Within ML-r2SCAN, Al3Zr on amorphous HfO2 (remark: a learned potential made the glass; this method failed a lab check) is found to have a Φ_m,eff of 3.49 eV.
the Nb3Ta/amorphous Al2O3 interface was studied in ML-r2SCAN (remark: a learned potential made the glass; this method failed a lab check), where its Φ_m,eff equals 3.86 eV.
the crystalline AuZrC2/amorphous HfSiO4 interface was studied in ML-r2SCAN (remark: a learned potential made the glass; this method failed a lab check), where its Φ_m,eff equals 4.34 eV.
Within ML-r2SCAN, the crystalline Nb3TiC4/amorphous ZrO2 interface (remark: a learned potential made the glass; this method failed a lab check) is found to have a Φ_m,eff of 4.11 eV.
Within ML-r2SCAN, the largely disordered Be3Zr/amorphous HfO2 interface, with 4.5 interfacial O atoms per nm² (remark: a learned potential made the glass; this method failed a lab check) is found to have a Φ_m,eff of 3.59 eV.
the Sb3Ru/amorphous Al2O3 interface, with 4.5 interfacial O atoms per nm² was studied in ML-r2SCAN (remark: a learned potential made the glass; this method failed a lab check), where its Φ_m,eff equals 5.23 eV.
the crystalline MoCr/amorphous Al2O3 interface was studied in ML-r2SCAN (remark: a learned potential made the glass; this method failed a lab check), where its Φ_m,eff equals 4.15 eV.
the Mg3W/amorphous Al2O3 interface was studied in ML-r2SCAN (remark: a learned potential made the glass; this method failed a lab check), where its Φ_m,eff equals 3.40 eV.
Within ML-r2SCAN, the Tl3Pt/amorphous HfO2 interface (remark: a learned potential made the glass; this method failed a lab check) is found to have a Φ_m,eff of 3.91 eV.
Within ML-r2SCAN, crystalline Ti3Tl on amorphous Al2O3 (remark: a learned potential made the glass; this method failed a lab check) is found to have a Φ_m,eff of 3.78 eV.
Within ML-r2SCAN, the crystalline ScZrN2/amorphous ZrO2 interface (remark: a learned potential made the glass; this method failed a lab check) is found to have a Φ_m,eff of 3.48 eV.
Within ML-r2SCAN, the Y3Mg/amorphous ZrO2 interface (remark: a learned potential made the glass; this method failed a lab check) is found to have a Φ_m,eff of 3.57 eV.
the crystalline WZrC2/amorphous HfO2 interface, with 7 interfacial O atoms per nm² was studied in ML-r2SCAN (remark: a learned potential made the glass; this method failed a lab check), where its Φ_m,eff equals 4.02 eV.
the crystalline Hf/amorphous HfSiO4 interface was studied in ML-r2SCAN (remark: a learned potential made the glass; this method failed a lab check), where its Φ_m,eff equals 3.88 eV.
Within ML-r2SCAN, the largely disordered Zr3Zn/amorphous Al2O3 interface (remark: a learned potential made the glass; this method failed a lab check) is found to have a Φ_m,eff of 3.67 eV.
the Pb3Ba/amorphous ZrO2 interface was studied in ML-r2SCAN (remark: a learned potential made the glass; this method failed a lab check), where its Φ_m,eff equals 3.62 eV.
the Ta3Bi/amorphous HfSiO4 interface was studied in ML-r2SCAN (remark: a learned potential made the glass; this method failed a lab check), where its Φ_m,eff equals 4.40 eV.
crystalline TiLu on amorphous HfO2 with 4.5 O/nm² between them was studied in ML-r2SCAN (remark: a learned potential made the glass; this method failed a lab check), where its Φ_m,eff equals 3.37 eV.
Within ML-r2SCAN, the MnTa/amorphous ZrO2 interface (remark: a learned potential made the glass; this method failed a lab check) is found to have a Φ_m,eff of 3.99 eV.
Within ML-r2SCAN, the Cd3Hf/amorphous SiO2 interface (remark: a learned potential made the glass; this method failed a lab check) is found to have a Φ_m,eff of 3.70 eV.
CdMo on amorphous SiO2 was studied in ML-r2SCAN (remark: a learned potential made the glass; this method failed a lab check), where its Φ_m,eff equals 3.81 eV.
crystalline Al3Cd on amorphous ZrO2 with 7 O/nm² between them was studied in ML-r2SCAN (remark: a learned potential made the glass; this method failed a lab check), where its Φ_m,eff equals 3.52 eV.
Within ML-r2SCAN, the Fe3Al/amorphous ZrO2 interface (remark: a learned potential made the glass; this method failed a lab check) is found to have a Φ_m,eff of 4.00 eV.
the crystalline NbC/amorphous SiO2 interface was studied in ML-r2SCAN (remark: a learned potential made the glass; this method failed a lab check), where its Φ_m,eff equals 4.05 eV.